Estimated by a model fitted to DFT

bixbyite Y2O3, nearest-neighbor pair of Zn on the Y site and W replacing an Y atom; ML-HSE06; binding energy (positive if they attract) (W_Y(-1) + Zn_Y(-1) → W_Y–Zn_Y(-2)): 0.53 eV
monoclinic HfO2 [P21/c], Ni on the Hf sublattice with a vacancy on the Hf sublattice as its nearest neighbour; ML-HSE06; binding energy of the 0 complex: 0.94 eV